Calculated results with some random noise added

{"compound": "α-quartz germanium dioxide", "space_group": "P3121", "system": "complex formed by interstitial H and a N-for-O substitution", "method": "approximate HSE", "binding energy Eb (N(O)′ + H(i)^{•} -> (N(O)–H(i))^{×}, isolated defects minus complex) [eV]": 2.89}
{"compound": "wurtzite AlN", "space_group": "P63mc", "system": "Hf on Al's site next to a vacancy of N", "method": "approximate HSE", "ε(1−/2−) − Ev [eV]": 4.69}
{"compound": "c-silicon", "system": "complex formed by interstitial Co and Al at a substitutional site", "method": "approximate HSE", "binding energy Eb (Fermi level at the conduction band minimum, isolated defects minus complex) [eV]": 0.53}
{"compound": "β-silicon nitride", "system": "complex formed by the Si vacancy and the N vacancy", "method": "approximate HSE", "Ec − ε(2+/1+) [eV]": 5.63}
{"compound": "tungstenite (tungsten disulfide)", "space_group": "P63/mmc", "system": "complex formed by a N-for-S substitution and a N-for-S substitution", "method": "approximate HSE", "binding energy Eb (neutral pair from neutral constituents, isolated defects minus complex) [eV]": -0.23}
{"compound": "cubic ZnS (zinc sulfide)", "space_group": "F-43m", "system": "diffusion of interstitial Na, zinc-blende, charge state +1", "method": "approximate r²SCAN", "3D migration barrier [eV]": 0.48}
{"compound": "alpha-alumina", "space_group": "R-3c", "system": "complex formed by the O vacancy and a La-for-Al substitution", "method": "approximate HSE", "binding energy Eb (La(Al)^{×} + V(O)′′ -> (La(Al)–V(O))′′, isolated defects minus complex) [eV]": 1.85}
{"compound": "tetragonal ordered In0.5Ga0.5As", "space_group": "P-4m2", "system": "diffusion of interstitial F, ordered zinc-blende, charge state -1", "method": "approximate r²SCAN", "remark": "The lowest form's or the saddle's largest moves, in the smaller cell and then in HSE06, add up to over 0.8 Å, so HSE06's value is less sure", "Em in the (0 0 1) plane [eV]": 0.93}